Surrogate-model predictions

crystal  theory  remark  W_sep [J m-2]
Ir3Si(101) (I4/mcm)/iridium oxide (101) (P4_2/mnm)  ML-predicted r²SCAN+rVV10  -  3.39
molybdenum disilicide (101) (I4/mmm)/Pd7Se4(010) (P2_12_12)  ML-predicted r²SCAN+rVV10  -  2.78
chromium monoboride (021) (Cmcm)/platinum manganese (101) (P4/mmm)  ML-predicted r²SCAN+rVV10  -  4.77
chromium dioxide (101) (P4_2/mnm)/TaNi3(001) (Pmmn)  ML-predicted r²SCAN+rVV10  -  3.05
Fd-3m ZnRh2O4(100) on P3121 Te(10-10)  ML-predicted r²SCAN+rVV10  -  1.45
I4/mcm Mo5Si3(110) on Pna21 BeSiN2(010)  ML-predicted r²SCAN+rVV10  this method failed a lab check: work of separation  2.78
diiridium phosphide (111) (Fm-3m)/Ba2ZrS4(001) (I4/mmm)  ML-predicted r²SCAN+rVV10  this method failed a lab check: work of separation  1.37
chromium monoboride (111) (Cmcm)/lutetium monosulfide (100) (Fm-3m)  ML-predicted r²SCAN+rVV10  -  2.35
MgAg(100) (Pm-3m)/Ir3Ge7(100) (Im-3m)  ML-predicted r²SCAN+rVV10  -  1.9
CoGa(110) (Pm-3m)/strontium titanate (100) (Pm-3m)  ML-predicted r²SCAN+rVV10  this method failed a lab check: work of separation  1.19
neodymium oxysulfide (0001) (P-3m1)/lanthanum oxysulfide (0001) (P-3m1)  ML-predicted r²SCAN+rVV10  -  2.01
hafnium oxide (100) (polar orthorhombic hafnia structure) covered by AgMg(110)  ML-predicted r²SCAN+rVV10  this method failed a lab check: a work of adhesion's change between two substrates  1.02
Pm-3m NdB6(111) on Fm-3m Ir(110)  ML-predicted r²SCAN+rVV10  -  3.51
P63/m Nb3Te4(10-10) on I41/a CaMoO4(001)  ML-predicted r²SCAN+rVV10  this method failed a lab check: work of separation  0.96
Pmmn Cu3Sn(001) on P42/mnm MgH2(101)  ML-predicted r²SCAN+rVV10  this method failed a lab check: work of separation  0.94
R-3m PtCoO2(0001) on P42/mnm TiO2(100)  ML-predicted r²SCAN+rVV10  this method failed a lab check: work of separation  2.12
sodium chloride (001) (rock salt type) covered by calcium(111)  ML-predicted r²SCAN+rVV10  this method failed a lab check: a work of adhesion's change between two substrates  0.23
lanthanum copper oxysulfide (102) (P4/nmm)/magnesium antimonide (0001) (P-3m1)  ML-predicted r²SCAN+rVV10  -  0.99
tantalum(110) (Im-3m)/yttrium sesquicarbide (100) (I-43d)  ML-predicted r²SCAN+rVV10  -  3.02
LaRu2(110) (Fd-3m)/BaPd(010) (Cmcm)  ML-predicted r²SCAN+rVV10  -  1.75
lithium phosphate (010) (lithiophosphate type) covered by niobium(110)  ML-predicted r²SCAN+rVV10  this method failed a lab check: a work of adhesion's change between two substrates  0.74
Cmcm BaPd(010) on Pm-3m SrTl(110)  ML-predicted r²SCAN+rVV10  -  0.72
molybdenum monocarbide (10−10) (tungsten carbide type) covered by titanium nitride (001)  ML-predicted r²SCAN+rVV10  this method has passed no lab check, and failed one on pairs that react  2.3
copper(111) (Fm-3m)/lead telluride (110) (Fm-3m)  ML-predicted r²SCAN+rVV10  this method failed a lab check: work of separation  1.24